Rough figures, taken from calculations and perturbed at random

Crystal; Case; Theory; Remark; Result
alpha-GaN; Mg_Ga substitution paired with Mg substituting for Ga; approximate HSE06; -; neutral-state association energy -0.25 eV
baddeleyite-type HfO2; Ba on Hf's site next to interstitial Cu; approximate HSE06; "Ba_Hf–Cu_i(+3) may not be converged; the host may rearrange around Ba_Hf–Cu_i(+3)"; ε(+3/+2) referenced to the valence band edge 0.44 eV